ML-r2SCAN+rVV10 predicts that AgKTe2Se2 (space group P63mc) has a predicted band gap Eg of 0.64 eV. ML-r2SCAN with HSE06 band edges gives an Al-on-Zr substitution in Zr2N2Se (space group P63/mmc) (remark: further charges may be stable) a (0/−) acceptor level above the valence band of 0.00 eV.